These calculated values have been blurred a little, so none is exact.

System: the W Σ3(112) GB with interstitial B (site 1) and substitutional Si (small-volume site) in a 2× supercell; functional: approximate DFT (r2SCAN); E_seg per defect: about -0.9 eV.
In this work, the electron SBH shift for the P dopant occupying Si site 3 in plane 1 of an amorphous Ti0.50Si0.50 contact to Si (6 Ti and 2 Si nearest neighbors, sample 11) at the approximate HSE06 (VASP, unrelaxed, k points: 2) level is about -0.02 eV.
Entry for F on O's site in α-quartz SiO2 (P3221): approximate hybrid DFT (HSE06) metastable E(0/+1) - E_VBM = about 5.3 eV.
Note that the approximate hybrid DFT (HSE06) band line-up shift (GaAs minus Ge) for Se substituting for Ge at the interface between GaAs and the Ge(110) substrate (at a coverage of 1.46 × 10¹⁴ atoms cm⁻²) is 0.43 eV.
System: c-BN(110) contacted by Pt3Si (remark: this method failed its lab check); functional: approximate r²SCAN with HSE06 band edges; hole injection barrier: 3.32 eV.
We consider Ti incorporated on the Hf sublattice paired with La incorporated on the Hf sublattice in ordered Hf0.5Zr0.5O2 (Pc, ordered mixed crystal), for which the approximate PBE0 binding energy of the complex (La_Hf[0] + Ti_Hf[0] → (La_Hf–Ti_Hf)[0], energy released on pairing) is 0.7 eV.
For P_Si at the a-Pt0.50Si0.50/Si contact (plane 3, site 1, 4 Si neighbours, sample 3), approximate r²SCAN (VASP, relaxed) gives the electron SBH shift as about -0.69 eV.
Method: approximate r²SCAN+rVV10 with HSE06 band edges; property: hole injection barrier; structure: P63/mcm Ti5Si3(0001) on R-3m Th3N4(0001) (remark: this method failed a lab check: a barrier's change between two metals on one substrate); value: 1.16 eV.
Note that the approximate hybrid DFT (HSE06) migration energy barrier along the [1 0 1] direction for Mo_i migration in ZrO2 (P21/c, monoclinic, q = +2, unpaired electrons: 2) (remark: In HSE06 the form with 0 unpaired electrons is 0.13 eV lower, and its own barrier is 3.35 eV) is 1.96 eV.
[approximate DFT (r2SCAN)] The max. E_TS over solute jumps for v_As-mediated Te_As diffusion in BAs (F-43m, zinc-blende, q = -2) (remark: In r2SCAN the search met a form with two or more host atoms on other elements' sites, 8.0 eV under the path's top; The r2SCAN search in 64 sites also met a path whose top is at only about 7.8 eV; The program warned of excitonic_instability at the lowest form or on the highest hop, so an electronic state may not be the lowest) is 7.3 eV.
We report the approximate hybrid DFT (HSE06) migration barrier in the (0 0 1) plane for Mg migration by the interstitial mechanism in ZnO (P63mc, wurtzite, charge +2) as about 0.9 eV.
According to approximate DFT (r2SCAN), the max. E_TS over solute jumps for v_Ti-mediated In_Ti diffusion in TiN (Fm-3m, rock-salt) equals about 2.1 eV.
For reference, the approximate hybrid DFT (HSE06) binding energy of the complex (Fermi energy at the valence band edge, energy released on pairing) for Si incorporated on the Ga sublattice paired with Si incorporated on the Ga sublattice in cubic GaAs is -0.6 eV.
The short answer is that the approximate DFT (r2SCAN) E(-2/0) - E_VBM for a missing Sn atom paired with Nb incorporated on the Sn sublattice in cassiterite (SnO2) (remark: the host may rearrange around Nb_Sn–v_Sn(0); Nb_Sn–v_Sn can rearrange into a lower defect) is 0.6 eV.
